Surrogate-model predictions

hexagonal LaCu2(0001) deposited on tetragonal TlInTe2(100) was studied in ML-r2SCAN+rVV10 (remark: this method failed a lab check: work of separation), where its work of separation per unit area equals 1.5 J/m2.